PtCs31O8SeCl15 in P4mm; ML-PBE0; E_f -1.65 eV per atom
InFeSc2O6 in R3; ML-r²SCAN+U; E_f -2.84 eV per atom
Ga3ErO6 in Ia-3; ML-HSE06 hybrid DFT; E_f -2.35 eV per atom
InIr2La5 in I4/mcm; ML-r2SCAN meta-GGA; E_f -0.68 eV per atom
Zn5CP2 in P6_3mc; ML-HSE06 hybrid DFT; E_f -0.01 eV per atom
RhAsSe in Pbca; ML-r²SCAN+rVV10; E_f -0.67 eV per atom
Mg4CoZn in I4/mcm; ML-r2SCAN meta-GGA; E_f 0.05 eV per atom
Ga2In2Al3Mg15 in P4/mmm; ML-r2SCAN meta-GGA; E_f -0.06 eV per atom